# Neural-network predictions for known or invented materials (not simulated directly)

[ML-r2SCAN+U] Ni2P2O7 (P-31m): incompressibility = 147 GPa
[ML-r2SCAN] CoSmGe2 (Cmcm), (110) surface plane: workfunction = 3.31 eV
[ML-r2SCAN+rVV10] C4H7HgNO5 (P21/c): incompressibility = 23.2 GPa
[ML-r2SCAN] MnCr16Si (Pmma), (010) surface plane: workfunction = 4.65 eV